Properties predicted by machine learning (not first-principles results):

Task: estimate the ML-r²SCAN result for Cs2SrBr4 (Cmce).
Answer: electronic part of the relative permittivity at the r²SCAN level 2.65

Q: What does ML-r²SCAN give for the (3-2-12) face of Sr6CaZr(CO3)6 (R-3) (from the bulk band edges)?
A: The ionisation energy is 5.41 eV.

Q: What does ML-r2SCAN+rVV10 give for SrThBr6 (Pmma)?
A: The modulus of rigidity (G) is 15.6 GPa.

Task: estimate the ML-r²SCAN result for the (10-12) surface of Zr3MgZn8 (P3m1).
Answer: γ_surf 1.62 J/m2

Q: What does ML-HSE06 with spin-orbit coupling where it matters, over all directions give for Pb2Ti3O8 (Cm)?
A: The CBM effective mass is 1.75 mₑ.

Q: What does ML-r²SCAN give for the Au(H) alloy at 600 K?
A: The GB segregation free energy is -0.13 eV.

Q: What does ML-r2SCAN+rVV10 give for Ba3P14(10-1) [P2_1/c] covered by Cu2ZnSiS4(010) [Pmn2_1] (remark: this method failed a lab check)?
A: The interfacial work of separation is 0.36 J/m2.

Q: What does ML-HSE06 give for a cobalt dopant on a magnesium site in CuMg2AlSe4 (I-42m) (remark: further charges may be stable)?
A: The trap level Et − Ev (+/0) is 0.01 eV.

Q: What does ML-r2SCAN+rVV10 give for indium hafnium oxide glass (In0.9Hf0.1O1.55) (remark: a learned potential made the glass)?
A: The mass density is 7.19 g/cm3.

Q: What does ML-r2SCAN+rVV10 give for Ga(010)/monolayer WSi2N4?
A: The unrelaxed work of adhesion is 0.26 J/m2.

Task: estimate the ML-HSE06 result for LuPaO4 (Pmmn).
Answer: estimated energy gap 4.41 eV

Task: estimate the ML-r²SCAN result for the N-terminated diamond(001)–Ru2P interface.
Answer: specific interfacial energy 3.59 J/m2

Q: What does ML-r2SCAN+rVV10 with HSE06 band edges give for GdGaO3(110) [Pnma]/CuGaSe2(101) [I-42d] (remark: 4f levels left out)?
A: The valence band offset Ev(GdGaO3) − Ev(CuGaSe2) is -3.00 eV.

Task: estimate the ML-r2SCAN+rVV10 result for Pt(111) [Fm-3m] covered by Ti5Si3(0001) [P6_3/mcm] (remark: this method failed a lab check).
Answer: interfacial work of separation 5.69 J/m2

Task: estimate the ML-r2SCAN and r2SCAN+rVV10 result for K2SrCl4 (Pbam).
Answer: static dielectric constant ε0 5.50

Q: What does ML-HSE06+D3 give for chalcopyrite CuBTe2?
A: The static dielectric constant ε0 is 9.9.